Surrogate-model predictions:

[ML-r²SCAN] Zn2(N3)N in Pna2_1, #33: electron Frohlich coupling = 1.3
[ML-r²SCAN] Pt(AsO4)F in Pnma, #62: electron Frohlich coupling = 1.3
[ML-r²SCAN] KTmCu8P2S7 in P2_1/m, #11: electron Frohlich coupling = 1.0
[ML-r2SCAN+rVV10 and r2SCAN] Ba3Y4In2Se12 in Fd-3m, #227: electron Frohlich coupling = 1.1
[ML-r²SCAN] Dy2O2(CN2) in P-3m1, #164: electron Frohlich coupling = 2.2
[ML-r2SCAN+rVV10 and r2SCAN] Rb6OBr4 in R-3c, #167: electron Frohlich coupling = 3.4
[ML-r²SCAN] NaZr3Sc7As2O22 in P21: electron Frohlich coupling = 4
[ML-r²SCAN] Zn2(AlO3)(OH) in P21: electron Frohlich coupling = 1.6